Machine-learning estimates for possibly hypothetical materials (not first-principles results):

ML-r2SCAN + SOC run on In4SbP3 [P63mc] finished: valence-band spin splitting = 0.07 meV
ML-r2SCAN+rVV10 run on amorphous Ge31Te51As18 (remark: a learned potential made the glass) finished: mean nearest-neighbour bond distance = 2.617 angstrom
ML-r2SCAN+rVV10 shifted to the HSE06 gap run on tetragonal Cd₄SSeTe₂ [I-42m] finished: refractive index n in the crystallographic c direction at λ = 589 nm = 2.85
ML-r²SCAN run on monoclinic K₈O₂₇Ru₈ [Pm] finished: maximum magnetic moment on an individual atom = 0.90 μB
ML-r²SCAN run on tetragonal Bi₈InPd₁₆Sc₈Sn₇ [P4/nmm] finished: interband imaginary permittivity ε″ at 1 eV = 30.5
ML-r2SCAN+rVV10 run on K₂UO₄(001) [I4/mmm] covered by AgCuS(010) [Cmcm] finished: shortest interatomic distance across the interface = 3.15 angstrom
ML-r²SCAN run on cubic CaO₄Rh₂ [Fd-3m] finished: energy of zero-point lattice vibrations = 69.2 meV per atom
ML-r²SCAN run on Pb2Sn2Se6 [P21/c] finished: bandgap (r2SCAN, SOC not included) = 1.28 eV
ML-r2SCAN+rVV10 run on Pb(111) in contact with cubic perovskite-structured KTaO₃(110) (remark: this method failed a lab check) finished: work of adhesion (capped at twice the metal surface energy) = 0.399 J m-2
ML-r2SCAN+U run on tetragonal Co₇Mn₄O₁₅ [P4₂/mnm] finished: minimum lattice thermal conductivity κ_min = 1.72 W/(m K)
ML-r²SCAN run on Nb5Mn4In [P4/mmm] finished: smallest principal Drude plasma energy ħω_p = 1.68 eV
ML-r2SCAN shifted to the HSE06 gap run on triclinic AgAs₂InO₇ [P-1] finished: long-wavelength limit of the optical refractive index n∞ = 1.82